# Neural-network predictions for possibly hypothetical materials (not simulated directly)

Formula & Symmetry & Functional & Lowest volume plasmon energy E$_p$ [eV] \\
\hline
SnAg$_6$Sb & Pmm2 & ML-r2SCAN & 10.5 \\